# Estimates from a network trained on simulations for materials that may not exist

Compound  Symmetry  Functional  Remark  Result
orthorhombic Bi$_{2}$CaSe$_{4}$(101) slab  Imma  ML-r2SCAN+rVV10  -  estimated gap at face 0.9 eV
Ta5Ga6Ge3Rh10  P4/n  ML-r2SCAN  -  states at the Fermi level 0.39 per eV per atom
tetragonal ZrH$_{2}$(101) on top of cubic GaSb(111)A  -  ML-r2SCAN+rVV10  -  interface dipole -0.3 eV
tetragonal Ti$_{4}$OC  I4$_{1}$md  ML-r2SCAN  -  reflectance (633 nm) 50 %
tetragonal Pt$_{2}$InAlSc$_{2}$  P4$_{2}$/mmc  ML-r2SCAN  -  absorption of a small sphere in water (400 to 700 nm) 17 μm²/μm³
orthorhombic MoLuSi  Pnma  ML-r2SCAN  -  cohesive energy with spin-orbit coupling 5.4 eV/atom
orthorhombic V$_{6}$Fe$_{5}$Si  Immm  ML-r2SCAN  -  Debye temperature 534 K
Ca4Mg34AlZn7Sn4  P6/mmm  ML-r2SCAN  -  lowest plasmon 11 eV
LaRhGa6  P4/mmm  ML-r2SCAN  -  cohesive energy with spin-orbit coupling 3.8 eV/atom
amorphous Al85O15 at 2.423 g/cm³  -  ML-r2SCAN+rVV10  a learned potential made the glass; the potential biases the coordination  mean coordination 5
trigonal CoMn$_{4}$Te$_{5}$  P3m1  ML-r2SCAN+U  -  elastic constant (C12) 23 GPa
KMg2SbP  P4/nmm  ML-r2SCAN  -  interband ε2 (0.75 eV) 2.6
cubic Ru$_{4}$Ca$_{3}$BaO$_{12}$  Im-3  ML-r2SCAN  -  vibrational free energy (200 K) 51 meV/atom
Sc6In2N  Fm-3m  ML-r2SCAN  -  interband ε2 (1 eV) 25
cubic Co$_{4}$CaSb$_{12}$  Im-3  ML-r2SCAN  -  daylight through a 10 nm film 13 %
hexagonal TiHoSi  P6$_{3}$/mmc  ML-r2SCAN  -  elastic constant (C13) 49 GPa